Surrogate-model predictions

We ran ML-estimated HSE06 on the (Ta(Zr)–Ti(Zr)) defect complex in m-zirconia (remark: shallow levels aren't counted) and found that its (-/2-) CTL below the CBM is 0.07 eV. We ran estimated HSE06 on the (Sc(Ga)–Crᵢ) defect complex in wurtzite gallium nitride (P6₃mc, #186) (remark: shallow levels aren't counted) and found that its (2+/+) CTL below the CBM is 1.55 eV. We ran ML-predicted HSE06 on the (Al(Hf)–Coᵢ) defect complex in HZO (HfZrO₄) (Pc, #7) (ordered alloy) (remark: shallow levels aren't counted) and found that its (4+/3+) CTL below the CBM is 5 eV. When the (Zr(Hf)–Feᵢ) defect complex in monoclinic hafnium oxide is calculated with surrogate HSE06 (remark: shallow levels aren't counted), the (+/0) CTL below the CBM is 2.1 eV. When the (Mo(Al)–Beᵢ) defect complex in corundum (alumina) is calculated with ML-predicted HSE06 (remark: shallow levels aren't counted), the (+/0) CTL below the CBM is 2.2 eV.